Rough figures, taken from calculations and perturbed at random

| Formula | Case | Method | Remark | Result |
|---|---|---|---|---|
| bixbyite Y2O3 | complex of F at an O site and F on the O site | approximate HSE06 | - | distance of the -1/-2 level below the conduction band 0.38 eV |
| cubic In2O3 | complex of interstitial fluorine and a F_i interstitial | approximate HSE06 | F_i–F_i(0) can rearrange into a lower defect; F_i–F_i can rearrange into a lower defect | transition level below conduction band (0/-1) 1.85 eV |